Surrogate-model predictions:

Within ML-r²SCAN+rVV10, melt-quenched amorphous Si0.618C0.303N0.079:H (11 at.% H, 2.488 g/cm3) (remark: a learned potential made the glass; the potential biases the coordination) is found to have a mean coordination number of 3.9.

Within ML-r²SCAN+rVV10, GeTe2 (space group No. 43) is found to have an estimated band gap with SOC of 0.82 eV.